Properties predicted by machine learning for materials that may not exist.

C₁₅H₁₄BrTa₂O₃V (space group C2/m, no. 12) by ML-r2SCAN+rVV10 shifted to the HSE06 gap -> E_onset (direct absorption, α = 1/μm) 3.1 eV
Ni₅Ti₃ (space group P4/mmm, no. 123) by ML-DFT-r2SCAN -> hyperbolic bandwidth 0.00 eV
RhI₃ (space group R3̄, no. 148) by ML-r2SCAN+rVV10 shifted to the HSE06 gap -> Δn(λ → ∞) 0.13
Ge₂O₃Se (space group C2, no. 5) by an ML model of an independent-particle absorption spectrum (r2SCAN, shifted to HSE06's gap) -> real part of the complex refractive index at 589 nm 1.9
Bi₃Mg₃Ba₃As (space group I4̄2d, no. 122) by ML-r2SCAN+rVV10 -> Debye temperature 200 K
HfKRb₂OF₅ (space group I4mm, no. 107) by ML-r2SCAN shifted to the HSE06 gap -> Δn(λ → ∞) 0.06
TiBe2Al8Fe11Ni2 (space group P-3m1) by ML-DFT-r2SCAN -> elastic constant C44 72 GPa
LaRh₄Se₅ (space group I4/m, no. 87) by ML-DFT-r2SCAN -> universal elastic anisotropy (AU) 0.8